Machine-learning estimates, not calculations

Task: estimate the ML-r²SCAN+rVV10 result for PtSb(10-11) deposited on Pd(110).
Answer: separation work 3.3 J/m^2

Q: What does ML-r²SCAN+rVV10 give for PdCoO2(0001) deposited on MoSi2(101)?
A: The separation work is 5.2 J/m^2.

Task: estimate the ML-r²SCAN+rVV10 result for NdHg(100) deposited on GaP(110) (remark: this method failed a lab check: work of separation).
Answer: separation work 2.2 J/m^2

Q: What does ML-r²SCAN+rVV10 give for Pm-3m CoAl(110) on P63/m Si3N4(10-10) (remark: this method failed a lab check: work of separation)?
A: The separation work is 2.6 J/m^2.

Task: estimate the ML-r²SCAN+rVV10 result for CoB(001) deposited on Zr5Te4(100).
Answer: separation work 1.9 J/m^2

Task: estimate the ML-r²SCAN+rVV10 result for TiSe(10-10) deposited on SnSe(100) [Pnma] (remark: this method failed a lab check: work of separation).
Answer: separation work 0.3 J/m^2

Task: estimate the ML-r²SCAN+rVV10 result for PdGe(011) deposited on Ta4AlC3(0001).
Answer: separation work 3.3 J/m^2

Q: What does ML-r²SCAN+rVV10 give for Sc2Te3(001) deposited on KYS2(10-14)?
A: The separation work is 0.5 J/m^2.

Q: What does ML-r²SCAN+rVV10 give for PtGe2(010) deposited on LaAsTe(001) (remark: this method failed a lab check: work of separation)?
A: The separation work is 1.1 J/m^2.

Task: estimate the ML-r²SCAN+rVV10 result for HfH2(101) deposited on ZrTe2(0001).
Answer: separation work 0.7 J/m^2

Task: estimate the ML-r²SCAN+rVV10 result for W2B(101) deposited on Gd2BiO2(001).
Answer: separation work 3.2 J/m^2

Q: What does ML-r²SCAN+rVV10 give for Bi(01-12) deposited on NbRuSb(110) (remark: this method failed a lab check: work of separation)?
A: The separation work is 1.6 J/m^2.

Q: What does ML-r²SCAN+rVV10 give for ScF3(110) deposited on Ba3MgNb2O9(11-20)?
A: The separation work is 1.9 J/m^2.

Q: What does ML-r²SCAN+rVV10 give for LaOS(201) deposited on LaYO3(100)?
A: The separation work is 1.2 J/m^2.

Task: estimate the ML-r²SCAN+rVV10 result for TaO2(100) deposited on cubic C(111) (remark: this method failed a lab check: work of separation).
Answer: separation work 2.8 J/m^2

Q: What does ML-r²SCAN+rVV10 give for YVO4(100) deposited on CuBSe2(101)?
A: The separation work is 0.6 J/m^2.

Task: estimate the ML-r²SCAN+rVV10 result for RbLaS2(10-14) deposited on ZnSe(110).
Answer: separation work 0.4 J/m^2

Task: estimate the ML-r²SCAN+rVV10 result for the interface between La(111) and olivine-structured BeAl2O4(101) (remark: this method failed a lab check: a work of adhesion's change between two substrates).
Answer: ideal work of separation (W_sep) 1.8 J/m^2

Q: What does ML-r²SCAN+rVV10 give for Im-3m Nb(111) on R-3 CaSnO3(01-12) (remark: this method failed a lab check: work of separation)?
A: The separation work is 2.7 J/m^2.

Q: What does ML-r²SCAN+rVV10 give for TiGa3(112) deposited on MoP(0001)?
A: The separation work is 4.3 J/m^2.

Task: estimate the ML-r²SCAN+rVV10 result for the interface between Al(111) and TiSi-terminated Mn5Si3-structured Ti5Si3(10−11) (remark: this method has passed no lab check, and failed one on pairs that react).
Answer: ideal work of separation (W_sep) 2.5 J/m^2

Task: estimate the ML-r²SCAN+rVV10 result for P6422 TaSi2(0001) on Fm-3m Fe3Al(110).
Answer: separation work 4.3 J/m^2

Task: estimate the ML-r²SCAN+rVV10 result for CrN(100) deposited on YCuO2(11-22).
Answer: separation work 1.9 J/m^2

Q: What does ML-r²SCAN+rVV10 give for W2B(211) deposited on Ar(100) (remark: this method failed a lab check: work of separation)?
A: The separation work is 0.2 J/m^2.